{"formula": "hexagonal ThMg2", "sg": "P6_3/mmc, hexagonal", "xc": "ML-r2SCAN", "estimated E_gap [eV]": 0.00}
{"formula": "triclinic C18H20N4", "sg": "P-1, triclinic", "xc": "ML-GW (G₀W₀@HSE06)", "estimated E_gap [eV]": 5.34}
{"formula": "SiHfZrLaON glass (13.9 at.% Si, 13.1 at.% Hf, 5.1 at.% Zr, 4.4 at.% La, 48.9 at.% O and 14.6 at.% N)", "xc": "ML-r2SCAN+rVV10", "remark": "a learned potential made the glass", "dens. [g/cc]": 6.08}
{"formula": "1L-Sb2Te3 contacted by NbSe2", "xc": "ML-r2SCAN+rVV10 with HSE06 band edges", "remark": "this method failed a lab check", "Ec − EF at the interface [eV]": 0.55}
{"formula": "cubic Sr4LaIr3", "sg": "Fd-3m, cubic", "xc": "ML-r2SCAN", "estimated E_gap [eV]": 0.00}
{"formula": "TiFe on a c-BN (110) substrate", "xc": "ML-r2SCAN with HSE06 band edges", "remark": "this method failed a lab check", "Ec − EF at the interface [eV]": 3.11}
{"formula": "Mn4As3Te", "sg": "Cmmm", "xc": "ML-r2SCAN", "plasma frequency [eV]": 4.04}
{"formula": "gallium zinc indium germanium oxide glass (Zn/(Ga+Zn+In+Ge) = 0.32, In/(Ga+Zn+In+Ge) = 0.14, Ge/(Ga+Zn+In+Ge) = 0.14)", "xc": "ML-r2SCAN+rVV10", "remark": "a learned potential made the glass", "dens. [g/cc]": 5.43}
{"formula": "Zn6GeO8", "sg": "Fm-3m", "case": "O vacancy", "xc": "ML-DD-RSH-CAM", "remark": "further charges may be stable", "ε(+1/0) − Ev [eV]": 3.59}
{"formula": "monoclinic Pb2H6KNO4S2", "sg": "P2_1/c, monoclinic", "xc": "ML-HSE06", "estimated E_gap [eV]": 3.28}
{"formula": "1L-Bi2Se3 contacted by Ir (110)", "xc": "ML-r2SCAN+rVV10 with HSE06 band edges", "remark": "this method failed a lab check", "Ec − EF at the interface [eV]": -0.53}
{"formula": "film of R-3m As (0001) on P4_12_12 SiO2 (001)", "xc": "ML-r2SCAN+rVV10", "remark": "this method failed a lab check", "work per unit area to separate the interface into two free surfaces [J m⁻²]": 0.80}